ML-r2SCAN+rVV10 with HSE06 band edges predicts that Cu3Au(111) on Al2O3(100) (β-gallia structure) has a φ_Bn of 3.0 eV. ML-r2SCAN+rVV10 with HSE06 band edges predicts that the Ta2O5 (100)–Ni (111) interface has a φ_Bn of 0.9 eV. ML-r2SCAN+rVV10 with HSE06 band edges gives the AlPO4 (10−12)–Sn (100) interface a φ_Bn of 2.7 eV. ML-r2SCAN+rVV10 with HSE06 band edges gives the rutile-structured GeO2 (100)–CuAu (101) interface a φ_Bn of -0.2 eV. ML-r2SCAN+rVV10 with HSE06 band edges predicts that the LiNbO3 (11−20)–Ag (111) interface has a φ_Bn of 0.8 eV. ML-r2SCAN+rVV10 with HSE06 band edges predicts that the Li2O (111)–Pt (001) interface has a φ_Bn of 4.7 eV. ML-r2SCAN+rVV10 with HSE06 band edges gives the tetragonal zirconia-structured ZrO2 (101)–W (110) interface a φ_Bn of 1.6 eV. ML-r2SCAN+rVV10 with HSE06 band edges predicts that the Sn-terminated SrSnO3 (010)–Al (001) interface has a φ_Bn of 0.1 eV. ML-r2SCAN+rVV10 with HSE06 band edges gives Zn(0001) on Ti-ended PbTiO3(100) (tetragonal perovskite structure) a φ_Bn of 0.8 eV. ML-r2SCAN+rVV10 with HSE06 band edges gives the Al-terminated LiAlO2 (101)–Os (0001) interface a φ_Bn of 3.4 eV. ML-r2SCAN+rVV10 with HSE06 band edges gives the corundum-structured Al2O3 (0001)–Rh (111) interface a φ_Bn of 5.7 eV. ML-r2SCAN+rVV10 with HSE06 band edges gives the tetragonal zirconia-structured ZrO2 (101)–Fe (110) interface a φ_Bn of 1.6 eV. ML-r2SCAN+rVV10 with HSE06 band edges predicts that the Li2O (111)–Ni (111) interface has a φ_Bn of 5.0 eV. ML-r2SCAN+rVV10 with HSE06 band edges predicts that the Ta2O5 (110)–Pd (111) interface has a φ_Bn of 2.5 eV. ML-r2SCAN+rVV10 with HSE06 band edges gives the Zr-terminated SrZrO3 (101)–Tl (0001) interface a φ_Bn of 1.8 eV. ML-r2SCAN+rVV10 with HSE06 band edges predicts that the MgTiO3 (0001)–Sc (0001) interface has a φ_Bn of 0.5 eV. ML-r2SCAN+rVV10 with HSE06 band edges predicts that the Y2SiO5 (001)–Rh (111) interface has a φ_Bn of 3.7 eV. ML-r2SCAN+rVV10 with HSE06 band edges gives Rh(111) on MgTiO3(10−14) (ilmenite structure) a φ_Bn of 1.5 eV. ML-r2SCAN+rVV10 with HSE06 band edges predicts that the Sc2O3 (110)–Pt3Sn (111) interface has a φ_Bn of 2.9 eV. ML-r2SCAN+rVV10 with HSE06 band edges gives Pt3Sn(111) on C(110) (diamond structure) a φ_Bn of 4.1 eV. ML-r2SCAN+rVV10 with HSE06 band edges gives the NaTaO3 (120)–Sc (0001) interface a φ_Bn of -0.1 eV. ML-r2SCAN+rVV10 with HSE06 band edges gives the CaZrO3 (001)–Cu (111) interface a φ_Bn of 1.9 eV. ML-r2SCAN+rVV10 with HSE06 band edges gives the Sn-terminated SrSnO3 (010)–Cu (001) interface a φ_Bn of 0.9 eV. ML-r2SCAN+rVV10 with HSE06 band edges predicts that the ZnO (11−20)–Pt3Sn (111) interface has a φ_Bn of 0.4 eV.